# Output of a DFT surrogate for possibly hypothetical materials

When Ba2Am(BO3)2 in No. 47 is calculated with ML-r2SCAN, from the Fermi surface, the ⟨ω_p⟩ is 0.39 eV.
When La9Tb3Th8Ge12 in No. 174 is calculated with ML-DFT (r2SCAN), the Drude plasma energy ħΩ_p is 1.83 eV.
We ran ML-r2SCAN+rVV10 on U3Ta6Pd6Se6S16 in No. 165 and found that its Drude plasma energy ħΩ_p is 0.92 eV.
We ran ML-DFT (r2SCAN) on Ti3Pt4Mg in No. 51 and found that its Drude plasma energy ħΩ_p is 3.29 eV.
When Ca2Al3P2Pd2 in No. 12 is calculated with ML-DFT (r2SCAN), the Drude plasma energy ħΩ_p is 3.40 eV.
When Ba2Ga4InAl3 in P-4m2 is calculated with ML-DFT (r2SCAN), the Drude plasma energy ħΩ_p is 3.91 eV.
When Pr23Os7Al4 in No. 186 is calculated with ML-r2SCAN, from the Fermi surface, the ⟨ω_p⟩ is 1.14 eV.
When NiTiS2 in No. 62 is calculated with ML-DFT (r2SCAN), the Drude plasma energy ħΩ_p is 0.66 eV.
When TlOs2O6 in No. 2 is calculated with ML-DFT (r2SCAN), the Drude plasma energy ħΩ_p is 1.36 eV.
When Ti8ZnSb2 in No. 12 is calculated with ML-DFT (r2SCAN), the Drude plasma energy ħΩ_p is 1.31 eV.
When Sr15Al15Pd16Au24 in P31m is calculated with ML-DFT (r2SCAN), the Drude plasma energy ħΩ_p is 3.19 eV.
When SrRhY in C2/m is calculated with ML-DFT (r2SCAN), the Drude plasma energy ħΩ_p is 2.62 eV.
We ran ML-DFT (r2SCAN) on ScIn2Zr4 in No. 166 and found that its Drude plasma energy ħΩ_p is 2.75 eV.
We ran ML-DFT (r2SCAN) on ZrIn2Mn3 in No. 20 and found that its Drude plasma energy ħΩ_p is 2.26 eV.
We ran ML-DFT (r2SCAN) on Y2Ag3Al5 in No. 72 and found that its Drude plasma energy ħΩ_p is 4.08 eV.
We ran ML-r2SCAN, from the Fermi surface on La3In4Sb3IrRh6 in I4mm and found that its ⟨ω_p⟩ is 2.99 eV.
We ran ML-DFT (r2SCAN) on TiHf6F in No. 38 and found that its Drude plasma energy ħΩ_p is 2.57 eV.
When Y3Ir4In7 in No. 12 is calculated with ML-DFT (r2SCAN), the Drude plasma energy ħΩ_p is 3.29 eV.
When Ta6AgAl2 in No. 189 is calculated with ML-DFT (r2SCAN), the Drude plasma energy ħΩ_p is 3.26 eV.
We ran ML-DFT (r2SCAN) on Sc2NbCo3 in P63/mmc and found that its Drude plasma energy ħΩ_p is 2.65 eV.
We ran ML-DFT (r2SCAN) on Fe2NiSn2RhAu10 in No. 119 and found that its Drude plasma energy ħΩ_p is 3.94 eV.
We ran ML-DFT (r2SCAN) on La8In in No. 12 and found that its Drude plasma energy ħΩ_p is 2.49 eV.
We ran ML-DFT (r2SCAN) on WAg9S2 in P4/mmm and found that its Drude plasma energy ħΩ_p is 3.70 eV.
When Ni2CuSi4 in R-3m is calculated with ML-DFT (r2SCAN), the Drude plasma energy ħΩ_p is 6.24 eV.
We ran ML-DFT (r2SCAN) on Ca2Pd3GeGa4 in P2/m and found that its Drude plasma energy ħΩ_p is 4.75 eV.
When GaNiZnAl in No. 141 is calculated with ML-DFT (r2SCAN), the Drude plasma energy ħΩ_p is 6.09 eV.
We ran ML-DFT (r2SCAN) on La2MnAg4Ga3 in No. 115 and found that its Drude plasma energy ħΩ_p is 3.26 eV.
We ran ML-DFT (r2SCAN) on Ba4AsGa in No. 164 and found that its Drude plasma energy ħΩ_p is 1.23 eV.
When Y3Pt4Sn4 in Immm is calculated with ML-DFT (r2SCAN), the Drude plasma energy ħΩ_p is 3.42 eV.
When Ba3Zn2Sn7 in Cmmm is calculated with ML-DFT (r2SCAN), the Drude plasma energy ħΩ_p is 3.83 eV.
When Y3Ta2O6 in No. 139 is calculated with ML-DFT (r2SCAN), the Drude plasma energy ħΩ_p is 3.06 eV.
We ran ML-DFT (r2SCAN) on Ti7C6N in Immm and found that its Drude plasma energy ħΩ_p is 4.26 eV.